Estimates, from a fitted model

Columns: ML-estimated Debye temperature [K]; ML-estimated shear modulus [GPa]
Nb₄Ce₃LiO₁₅ | 430, 57
LaSbRuO | 290, 46
C₂Ge₂La | 360, 55
LuAuPd4 | 250, 57
NiEu₂SrO₅ | 370, 61
Hg₂CuInSe₄ | 180, 18
Ba₀.₉₉Sr₀.₀₁AgBi | 170, 24
CuAlLa | 260, 30
Co₂LaB₂C | 490, 75
SrSbF | 240, 22
VSeS | 260, 23
B₆Cr₆Y | 790, 170
MgFe2S4 | 340, 25
Mn3Sn2Te6 | 150, 15
Gd₂Si | 250, 36
MgSr | 230, 12
TlTi₂Se₂ | 230, 32
BiZnK | 170, 15
GdCuBa | 140, 10
MgTi2C | 560, 71
Pb₀.₂Zr₀.₈Se₀.₁Te₀.₉ | 240, 41
Lu2Se3 | 220, 29
Al₂Cu₂Y | 390, 50
EuPt₁.₂Al₀.₈ | 190, 34